Within ML-r2SCAN+rVV10 with HSE06 band edges, orthorhombic Ba<sub>3</sub>GeO(010)/monoclinic CaGa<sub>4</sub>O<sub>7</sub>(20-1) is found to have a valence offset (film less substrate) of 4.15 eV.
a-Ge<sub>40</sub>H<sub>14</sub>N<sub>46</sub> (mass density 2.273 g cm⁻³) was studied in ML-r2SCAN+rVV10 (remark: a learned potential made the glass), where its Young's modulus equals 124 GPa.
Within ML-DFT-r2SCAN, BiPaBa<sub>2</sub>O<sub>6</sub> (R-3) is found to have an energy of formation of -3.00 eV/atom.
A (100) slab of PdIrHf<sub>2</sub> (Fm-3m) was studied in ML-DFT-r2SCAN, where its surface energy equals 1.92 J/m2.
A (001) slab of Hf<sub>5</sub>Se (C2/m) was studied in ML-DFT-r2SCAN, where its surface energy equals 1.12 J/m2.
Within ML-DFT-r2SCAN, W<sub>2</sub>InCuTe<sub>8</sub> (Cm) (at 300 K) is found to have an isotopically pure lattice thermal conductivity of 2.07 W/(m K).
Within ML-r2SCAN with HSE06 band edges, VZn<sub>3</sub> deposited on N-terminated diamond(111) (remark: this method failed a lab check) is found to have an electron barrier of 0.83 eV.
Within ML-DFT-HSE06, the Ca self-interstitial in Ca<sub>4</sub>SiP<sub>4</sub> (P2<sub>1</sub>/c) (remark: further charges may be stable) is found to have a transition level above valence band (+1/0) of 1.55 eV.
Within ML-HSEsol, SnZn<sub>12</sub>Th<sub>3</sub>Te<sub>16</sub> (I-4m2) is found to have a predicted band gap of 0.53 eV.
Within ML-r2SCAN+rVV10, VInCu<sub>2</sub>Se<sub>4</sub> (Ama2) is found to have a mean lattice thermal conductivity with one isotope of each element at 300 K by the Boltzmann equation in r2SCAN of 0.69 W/(m K).
HgCu<sub>2</sub>GeS<sub>4</sub> (I-42m) was studied in ML-r2SCAN, quasi-harmonic to first order, where its mean linear thermal expansion at 300 K by r2SCAN equals 10.4 10⁻⁶/K.
Within ML-r2SCAN with HSE06 band edges, interstitial O in BaSiO3 (P-1) (in the growth that favours it most) (remark: further charges may be stable) is found to have a formation energy with Fermi level in mid gap of 1.86 eV.
a trigonal Ag<sub>2</sub>F(10-10) contact to cubic CaS(100) was studied in ML-r2SCAN+rVV10 with HSE06 band edges (remark: this method failed a lab check), where its electron barrier equals 2.23 eV.
Ir<sub>2</sub>HfNa<sub>2</sub>O<sub>7</sub> (P-1) was studied in ML-DFT-r2SCAN (remark: without LO-TO splitting), where its top optical phonon equals 721 cm-1.
Tb and P on each other's sites in TlTbP2Se6 (P21) (charge: 0) was studied in ML-DFT-r2SCAN, where its energy to exchange two nearby atoms equals 2.60 eV.
Within ML-DFT-r2SCAN, the (110) surface of Hf3Ni3Pt2 (Pmmm) is found to have a work function of 4.12 eV.
Within ML-DFT-r2SCAN, NbSnErO<sub>6</sub> (P4<sub>2</sub>nm) is found to have a mean electron mass of 1.33 m_e.
Within ML-DFT-PBEsol, FeGa<sub>2</sub>TlO<sub>6</sub> (C2/m) is found to have a predicted band gap of 0.50 eV.
ScSb3O6 (P21/m) was studied in ML-r2SCAN+rVV10, where its mean electron mass equals 1.05 m_e.
Within ML-r2SCAN+rVV10, bilayer AuAlP2Se6 (remark: this method failed a lab check) is found to have a work of separation of 0.262 J/m².
Mg vacancy diffusion in NbAl<sub>3</sub>Mg<sub>3</sub>Si<sub>2</sub>O<sub>14</sub> (P321) (ion charge: 2, path: the easiest) was studied in ML-HSE06 on a learned potential's paths, where its migration barrier equals 1.44 eV.
KLi2Ag2H2Cl7 (Cmcm) was studied in ML-r2SCAN+rVV10, where its shear modulus equals 8.9 GPa.
Within ML-optB86b-vdW, GdF3 (Pbca) is found to have a predicted band gap of 5.57 eV.
Within ML-r2SCAN+rVV10, SmPtGeBr7 (P21/m) is found to have an energy of formation of -1.12 eV/atom.